Values estimated by a neural network for real and hypothetical materials (not first-principles results).

Crystal	Space group	Functional	Estimated SOC-corrected band gap [eV]
Co$_{2}$Ag$_{5}$SbS$_{10}$	C2/m	ML-r2SCAN meta-GGA	0.00